{"compound": "MgP3Te", "space_group": "P21", "method": "an ML model of an independent-particle absorption spectrum (r2SCAN+rVV10, shifted to HSE06's gap)", "refractive index at a wavelength of 589 nm": 3.41}
{"compound": "monoclinic Ag3Tc2F18", "space_group": "P21/c", "method": "ML-r2SCAN+rVV10 shifted to the HSE06 gap", "refractive index at a wavelength of 589 nm": 2.18}
{"compound": "triclinic Rb3SnBiS7", "space_group": "P-1", "method": "ML-r2SCAN+rVV10 shifted to the HSE06 gap", "refractive index at a wavelength of 589 nm": 2.42}
{"compound": "monoclinic Ba6HoErRh2O12", "space_group": "Pm", "method": "ML-r2SCAN shifted to the HSE06 gap", "refractive index at a wavelength of 589 nm": 2.16}
{"compound": "triclinic Pb10H6CoN6LiO8", "space_group": "P-1", "method": "ML-r2SCAN+rVV10 shifted to the HSE06 gap", "refractive index at a wavelength of 589 nm": 2.74}
{"compound": "monoclinic Ca2ScVS6", "space_group": "P21/c", "method": "ML-r2SCAN shifted to the HSE06 gap", "refractive index at a wavelength of 589 nm": 3.37}
{"compound": "monoclinic BaSr3N2H2", "space_group": "Cm", "method": "ML-r2SCAN shifted to the HSE06 gap", "refractive index at a wavelength of 589 nm": 2.45}
{"compound": "monoclinic Fe2AsH4N10O7", "space_group": "P21", "method": "ML-r2SCAN+rVV10 shifted to the HSE06 gap", "refractive index at a wavelength of 589 nm": 1.95}
{"compound": "orthorhombic Na2ZnH4", "space_group": "Pnma", "method": "ML-r2SCAN shifted to the HSE06 gap", "refractive index at a wavelength of 589 nm": 1.81}
{"compound": "Rb4CdF6", "space_group": "R-3c", "method": "ML-r2SCAN+U shifted to the HSE06 gap", "refractive index at a wavelength of 589 nm": 1.46}
{"compound": "tetragonal BaCaTi2O6", "space_group": "I4mm", "method": "ML-r2SCAN shifted to the HSE06 gap", "refractive index at a wavelength of 589 nm": 2.29}
{"compound": "monoclinic F7H4AgAsTe2S2", "space_group": "P21/c", "method": "ML-r2SCAN+rVV10 shifted to the HSE06 gap", "refractive index at a wavelength of 589 nm": 2.22}
{"compound": "monoclinic C13H17BrO5Te", "space_group": "P21", "method": "ML-r2SCAN+rVV10 shifted to the HSE06 gap", "refractive index at a wavelength of 589 nm": 1.79}
{"compound": "trigonal PtSeO", "space_group": "P3m1", "method": "ML-r2SCAN+rVV10 shifted to the HSE06 gap", "refractive index at a wavelength of 589 nm": 4.43}
{"compound": "rhombohedral K2Cu3Se2Br", "space_group": "R-3m", "method": "ML-r2SCAN+rVV10 shifted to the HSE06 gap", "refractive index at a wavelength of 589 nm": 2.35}
{"compound": "trigonal Rb4NaTb2VZn2I18", "space_group": "P312", "method": "ML-r2SCAN+U+rVV10 shifted to the HSE06 gap", "refractive index at a wavelength of 589 nm": 2.04}
{"compound": "orthorhombic Na3CuCl5", "space_group": "Ibam", "method": "ML-r2SCAN+rVV10 shifted to the HSE06 gap", "refractive index at a wavelength of 589 nm": 1.78}
{"compound": "trigonal Sr3Fe2HfO8", "space_group": "P-3m1", "method": "ML-r2SCAN+U shifted to the HSE06 gap", "refractive index at a wavelength of 589 nm": 1.98}
{"compound": "triclinic Ba4MgRu3Si10O30", "space_group": "P1", "method": "ML-r2SCAN+U shifted to the HSE06 gap", "refractive index at a wavelength of 589 nm": 1.85}
{"compound": "rhombohedral Ba3W2O9", "space_group": "R-3c", "method": "ML-r2SCAN+rVV10 shifted to the HSE06 gap", "refractive index at a wavelength of 589 nm": 2.09}
{"compound": "triclinic K7Rb2U4Ag3Cl30", "space_group": "P1", "method": "ML-r2SCAN+U+rVV10 shifted to the HSE06 gap", "refractive index at a wavelength of 589 nm": 1.83}
{"compound": "orthorhombic Sc2GeB2O8", "space_group": "Pbcn", "method": "ML-r2SCAN shifted to the HSE06 gap", "refractive index at a wavelength of 589 nm": 1.88}
{"compound": "triclinic Mg2FeTeO6", "space_group": "P-1", "method": "ML-r2SCAN+U shifted to the HSE06 gap", "refractive index at a wavelength of 589 nm": 1.92}
{"compound": "triclinic Ge4O7", "space_group": "P-1", "method": "ML-r2SCAN+U shifted to the HSE06 gap", "refractive index at a wavelength of 589 nm": 2.02}